Machine-learning estimates for real and hypothetical materials (not calculations).

According to an ML model of a dielectric-dependent hybrid + spin-orbit coupling, the β-Al1.25Ga0.75O3–β-Al0.5In0.5GaO3 heterointerface on a (010) β-AlGaO3 substrate (remark: this method failed a lab check) has a hole barrier from β-Al1.25Ga0.75O3 into β-Al0.5In0.5GaO3 of -0.4 eV.
According to an ML model of a dielectric-dependent hybrid + spin-orbit coupling, the β-Al1.25In0.25Ga0.5O3–β-Al1.5In0.5O3 heterointerface on a (001) β-Al0.5Ga1.5O3 substrate (remark: this method failed a lab check) has a hole barrier from β-Al1.25In0.25Ga0.5O3 into β-Al1.5In0.5O3 of 0.0 eV.
At the ML model of a dielectric-dependent hybrid + spin-orbit coupling level, the SrHf0.5Ge0.5O3–NaSbO3 heterointerface on a (001) SmGaO3 substrate (remark: this method failed a lab check) shows a hole barrier from SrHf0.5Ge0.5O3 into NaSbO3 of 0.5 eV.
According to an ML model of a dielectric-dependent hybrid + spin-orbit coupling, Ba0.5Sr0.5TiO3/KTa0.5Sb0.5O3 on Ca0.5Pb0.5Zr0.5Ge0.5O3(001) (remark: this method failed a lab check) has a hole barrier from Ba0.5Sr0.5TiO3 into KTa0.5Sb0.5O3 of 0.8 eV.
At the ML model of a dielectric-dependent hybrid + spin-orbit coupling level, K0.5Ag0.5TaO3/SrSnO3 on PbZr0.75Sn0.25O3(001) (remark: this method failed a lab check) shows a hole barrier from K0.5Ag0.5TaO3 into SrSnO3 of 0.8 eV.
According to an ML model of a dielectric-dependent hybrid + spin-orbit coupling, LaInO3/SrZrO3 on Sr0.5Pb0.5HfO3(001) (remark: this method failed a lab check) has a hole barrier from LaInO3 into SrZrO3 of 0.7 eV.
According to an ML model of a dielectric-dependent hybrid + spin-orbit coupling, the β-Al0.75In0.25GaO3–β-Al1.5Ga0.5O3 heterointerface on a (−201) β-Al1.25In0.5Ga0.25O3 substrate (remark: this method failed a lab check) has a hole barrier from β-Al0.75In0.25GaO3 into β-Al1.5Ga0.5O3 of 0.4 eV.
At the ML model of a dielectric-dependent hybrid + spin-orbit coupling level, the LaSc0.75Y0.25O3–LaSc0.5In0.5O3 heterointerface on a (001) SrTiO3 substrate (remark: this method failed a lab check) shows a hole barrier from LaSc0.75Y0.25O3 into LaSc0.5In0.5O3 of 0.0 eV.
According to an ML model of a dielectric-dependent hybrid + spin-orbit coupling, the PbSn0.5Ti0.5O3–NaTa0.5Sb0.5O3 heterointerface on a (001) AgNbO3 substrate (remark: this method failed a lab check) has a hole barrier from PbSn0.5Ti0.5O3 into NaTa0.5Sb0.5O3 of 1.4 eV.
According to an ML model of a dielectric-dependent hybrid + spin-orbit coupling, NaSbO3/LaAlO3 on Sr0.5Ca0.5ZrO3(001) (remark: this method failed a lab check) has a hole barrier from NaSbO3 into LaAlO3 of -0.6 eV.
At the ML model of a dielectric-dependent hybrid + spin-orbit coupling level, the BiLuO3–KTaO3 heterointerface on a (001) LaInO3 substrate (remark: this method failed a lab check) shows a hole barrier from BiLuO3 into KTaO3 of 0.7 eV.
At the ML model of a dielectric-dependent hybrid + spin-orbit coupling level, the PbGeO3–LaScO3 heterointerface on a (001) Ba0.5Pb0.5Hf0.25Sn0.75O3 substrate (remark: this method failed a lab check) shows a hole barrier from PbGeO3 into LaScO3 of 0.7 eV.